These calculated values have been blurred a little, so none is exact

monoclinic ZrO2 (P21/c), C on O's site next to N on O's site by approximate HSE06 (remark: a level of C_O–N_O may be missing) -> (2+/+) defect level above the top of the valence band 3.02 eV
wurtzite GaN, nearest-neighbor Mn_Ga–S_N pair by approximate HSE06 -> (+/0) defect level above the top of the valence band 1.32 eV